According to ML-r²SCAN+rVV10 with HSE06 band edges, face-centered cubic Au (111)/orthorhombic La₃TaO₇ (001), fit 2 (remark: this method failed a lab check) has an n-SBH of 2.78 eV.
According to ML-HSE06 with spin–orbit coupling, the Ga₀.₃₇₅Al₀.₆₂₅N–In₀.₀₆₂₅Al₀.₈₁₂₅Ga₀.₁₂₅N heterointerface, strained to GaN (101̄0) (remark: this method failed a lab check) has a CBM of the second layer relative to the first layer of 0.01 eV.